YScO2Se [P4mm, #99] / ML-r²SCAN / largest harvesting figure: 1.49 GPa